Output of a DFT surrogate for materials that may not exist (not simulated directly)

| Compound | Space group | System | Theory | Result |
|---|---|---|---|---|
| LaInAg4 | I41/amd | (101) surface | an ML model of the study of adsorption in HSE06 (starting from r2SCAN's structures) | E_ads of OH (HSE06) -1.26 eV |
| Ni1 Pt2 Y3 Zn3 | #189 | (11-21) facet | ML-RPBE | adsorption energy of atomic hydrogen at the GGA-RPBE level -0.43 eV |
| Ni6 P3 Zr1 | #220 | (310) facet | ML-DFT (r2SCAN) | r2SCAN-calculated oxygen adsorption energy ΔE_O -1.16 eV |
| Ga1 Na3 O6 Rh2 | #156 | (11-20) facet | an ML model of the study of adsorption in HSE06 (starting from r2SCAN's structures) | E_ads of CO (HSE06) -2.35 eV |
| B5 Ir1 La6 N2 O15 | #2 | (1-21) facet | ML-DFT (r2SCAN) | DFT-r2SCAN H2O adsorption energy -1.45 eV |
| LaGa(PO4)2 | P-3 | (10-12) surface | ML-DFT (r2SCAN) | r2SCAN-calculated carbon adsorption energy ΔE_C 4.76 eV |
| Be1 Mg3 Te4 | #121 | (102) facet | an ML model of the study of adsorption in HSE06 (starting from r2SCAN+rVV10's structures) | HSE06 ΔE_ads(O) 0.67 eV |
| Hf3N | R-3c | (11-23) surface | an ML model of the study of adsorption in HSE06+D4 (starting from r2SCAN's structures) | adsorption energy of hydrogen from HSE06 with the D4 dispersion correction -1.61 eV |
| Ga2 Sr3 Zn1 | #65 | (100) facet | ML-BEEF-vdW, on RPBE's structures | CO adsorption energy (BEEF-vdW) -0.79 eV |
| PbSe2 | P-3m1 | (0001) surface | ML-DFT (r2SCAN) | r2SCAN-calculated oxygen adsorption energy ΔE_O 2.29 eV |
| ScMg2Pd2Ga | Pmc21 | (011) surface | ML-DFT (r2SCAN) | DFT-r2SCAN CH3 adsorption energy 0.20 eV |
| In1 Pd1 Zn1 | #63 | (112) facet | an ML model of the study of adsorption in HSE06 (starting from r2SCAN's structures) | E_ads of CH3 (HSE06) 1.03 eV |